Surrogate-model predictions

C (space group Fd-3m), N on C's site next to O on C's site
functional: ML-predicted HSE06 hybrid DFT
binding energy (energy released on pairing) for p-type limit, EF = Ev: 0.1 eV

beta-gallium sesquioxide (space group C2/m), Sr on the Ga site next to F on the O site (Sr_Ga–F_O)
functional: ML-HSE06 hybrid DFT
binding energy (energy released on pairing) for (F_O-Sr_Ga)[0] formed from F_O[+] + Sr_Ga[-]: 0.94 eV

HfZrO4 (space group Pc), Al on Zr's site next to Si on Zr's site, an ordered alloy
functional: estimated HSE06 hybrid DFT
binding energy (energy released on pairing) for (Al_Zr-Si_Zr)[2+] formed from Al_Zr[+] + Si_Zr[+]: 0.64 eV

α-aluminum(III) oxide (space group R-3c), Zn on the Al site next to Fe on the Al site (Zn_Al–Fe_Al)
functional: ML-estimated HSE06 hybrid DFT
binding energy (energy released on pairing) for (Fe_Al-Zn_Al)[3-] formed from Fe_Al[2-] + Zn_Al[-]: -0.78 eV

2H-MoS2 (space group P63/mmc), Ca on Mo's site next to Nb on Mo's site
functional: surrogate HSE06 hybrid DFT
remark: shallow levels aren't counted
(0/-) defect level above the top of the valence band: 0.2 eV

zircon-type hafnium(IV) silicate, antisite Si on the Hf sublattice next to antisite O on the Hf sublattice (Si_Hf–O_Hf)
functional: ML-HSE06 hybrid DFT
binding energy (energy released on pairing) for (O_Hf-Si_Hf)[6-] formed from O_Hf[4-] + Si_Hf[2-]: -0.43 eV

wurtzite gallium mononitride (space group P6_3mc), native Ga interstitial next to O on the N site (Ga_i–O_N)
functional: ML-HSE06 hybrid DFT
remark: shallow levels aren't counted
(2+/+) defect level above the top of the valence band: 2.5 eV

alpha-quartz germanium(IV) oxide (space group P3_121), Na on the Ge site next to Hf on the Ge site (Na_Ge–Hf_Ge)
functional: surrogate HSE06 hybrid DFT
binding energy (energy released on pairing) for (Hf_Ge-Na_Ge)[+] formed from Hf_Ge[0] + Na_Ge[+]: 0.97 eV

ZnTe (zinc telluride) (space group F-43m), Si on the Zn site next to P on the Zn site (Si_Zn–P_Zn)
functional: ML-estimated HSE06 hybrid DFT
binding energy (energy released on pairing) for neutral pair from neutral constituents: 0.53 eV

Ir (iridium) (space group Fm-3m), vacancy-assisted diffusion of substitutional P on Ir sites, fcc
functional: estimated r2SCAN meta-GGA
migration barrier: 1.67 eV

zinc-blende SiGe, P on the Ge site next to Br on the Ge site (P_Ge–Br_Ge), ordered alloy structure
functional: ML-predicted HSE06 hybrid DFT
binding energy (energy released on pairing) for (Br_Ge-P_Ge)[0] formed from Br_Ge[-] + P_Ge[+]: 0.66 eV

c-elemental silicon, substitutional As dopant next to a substitutional Ag dopant (As_Si–Ag_Si)
functional: estimated HSE06 hybrid DFT
binding energy (energy released on pairing) for (Ag_Si-As_Si)[+] formed from Ag_Si[0] + As_Si[+]: 0.59 eV

ZnO (zinc monoxide) (space group P6_3mc), interstitial Sc (Sc_i) diffusion, wurtzite, +3 charge state
functional: ML-predicted HSE06 hybrid DFT
migration barrier: 1.1 eV

ceria (CeO2) (space group Fm-3m), Fe on Ce's site next to Nb on Ce's site
functional: surrogate HSE06 hybrid DFT
binding energy (energy released on pairing) for (Fe_Ce-Nb_Ce)[4+] formed from Fe_Ce[2+] + Nb_Ce[2+]: -0.09 eV

rutile titanium(IV) oxide, Zr on the Ti site next to Nb on the Ti site (Zr_Ti–Nb_Ti)
functional: ML-estimated HSE06 hybrid DFT
binding energy (energy released on pairing) for (Nb_Ti-Zr_Ti)[0] formed from Nb_Ti[0] + Zr_Ti[0]: -0.03 eV

HfO2 (space group Pca21), Be on Hf's site next to interstitial Co
functional: ML-HSE06 hybrid DFT
binding energy (energy released on pairing) for neutral pair from neutral constituents: 6.76 eV

monoclinic ZrO2 (space group P21/c), P on O's site next to Si on Zr's site
functional: surrogate HSE06 hybrid DFT
binding energy (energy released on pairing) for Fermi level at the host's own trapped hole's level: 1.9 eV

cubic indium monophosphide (space group F-43m), Li on the In site next to Al on the In site (Li_In–Al_In)
functional: surrogate HSE06 hybrid DFT
binding energy (energy released on pairing) for neutral pair from neutral constituents: 0.09 eV

rhombohedral perovskite lanthanum aluminium oxide, interstitial Fe atom next to Cl on the O site (Fe_i–Cl_O)
functional: ML-HSE06 hybrid DFT
binding energy (energy released on pairing) for (Cl_O-Fe_i)[3+] formed from Cl_O[+] + Fe_i[2+]: -0.12 eV

Sc2O3 (scandium sesquioxide) (space group Ia-3), vacancy-assisted diffusion of substitutional W on Sc sites, bixbyite, -2 charge state
functional: ML-r2SCAN meta-GGA
migration barrier: 3.19 eV

CaF2 (space group Fm-3m), C on F's site next to Cl on F's site
functional: surrogate HSE06 hybrid DFT
remark: shallow levels aren't counted
(3+/+) defect level above the top of the valence band: 4.11 eV

beta-trisilicon tetranitride, interstitial Na atom next to P on the N site (Na_i–P_N)
functional: estimated HSE06 hybrid DFT
binding energy (energy released on pairing) for (P_N-Na_i)[+] formed from P_N[0] + Na_i[+]: 0.22 eV

zinc-blende CdTe (space group F-43m), As on Cd's site next to interstitial Mn
functional: ML-predicted HSE06 hybrid DFT
remark: shallow levels aren't counted
(2+/+) defect level above the top of the valence band: 0.62 eV

BeO (beryllium monoxide) (space group P6_3mc), vacancy-assisted diffusion of substitutional Ge on Be sites, wurtzite, -2 charge state
functional: surrogate HSE06 hybrid DFT
migration barrier: 2.31 eV